Calculated results with some random noise added

Formula  System  Functional  Result
diamond cubic Si  vacant Si site with substitutional Ga on the Si site as its nearest neighbour  approximate HSE06  binding energy for Ga_Si(-1) + v_Si(+1) → Ga_Si–v_Si(0) 1.54 eV
4H-SiC  Mg_Si-Ti_Si pair  approximate HSE06  stabilization energy of the pair in Mg_Si(-2) + Ti_Si(0) → Mg_Si–Ti_Si(-2) -0.13 eV